orthorhombic Cu9SiB2S15 (Pmmm, no. 47) by ML-r²SCAN (remark: probably metallic, and in good metals electrons carry most of the heat) -> minimum lattice thermal conductivity κ_min 0.89 W/m-K
rhombohedral ordered Sr0.25Ca0.75Zn2 (R3m, no. 160) by ML-r²SCAN -> transverse wave speed c_T 2.45 km s⁻¹